In place of calculations or measurements, all entries below give a machine-learned model's estimate of what the named method would yield. Some random noise has been added.

The ML-HSE06 number for the stepwise interstitial binding energy of one Zn atom in an interstitial position held at a vacancy with four As on neighbouring lattice sites in Ge (remark: all defects neutral) is about 3.60 eV.
The short answer is that the ML-HSE06 interstitial trapping energy (energy before capture minus energy after, neutral charge states throughout) for an extra Cr atom between lattice sites bound to a vacancy decorated with one N on adjacent substitutional sites in Si is about 3.1 eV.
The ML-HSE06 number for the trap binding energy (last interstitial only, all species neutral, positive if trapped) of the N_i defect added to a vacant site bordered by three Ga in substitutional positions in Ge is 4.89 eV.
For Be occupying one Ge site next to Br substituting for Ge in SiGe, ordered as zinc blende (the real alloy is random), the pair stabilization energy (energy saved by combining two neutral defects into a neutral complex) expected from ML-HSE06 is about 1.4 eV.
The ML-HSE06 prediction for the attachment energy (one extra neutral interstitial joining a neutral cluster, positive if bound) of one Li atom in an interstitial position held at the dopant-decorated vacancy S3V in Ge is 1.9 eV.
Turning to an extra Li atom between lattice sites held at a vacancy decorated with one S on adjacent substitutional sites in silicon, the ML-HSE06 interstitial trapping energy (energy before capture minus energy after, neutral charge states throughout) amounts to 1.8 eV.
With exchange and correlation described by ML-HSE06, the trap binding energy (last interstitial only, all species neutral, positive if trapped) for the complex formed when interstitial W joins a monovacancy with four As substituted in its first shell in germanium is 2.20 eV.
Entry for the SbV complex in Ge (Fd-3m) after capturing the O interstitial: ML-HSE06 trapping energy (energy released when the neutral cluster binds one more neutral interstitial) = about 2.0 eV.
For a vacant Ge site immediately neighbouring substitutional O on the Si site in SiGe, ordered as zinc blende (the real alloy is random) (remark: all defects neutral), we find the ML-HSE06 defect-defect binding energy to be 1.2 eV.
For the first-neighbour pair formed by the Y-on-Si substitution and an extra H atom between lattice sites in SiGe (F-43m), we find the ML-HSE06 complex binding energy (sum of the two neutral formation energies minus that of the neutral pair) to be 2.49 eV.
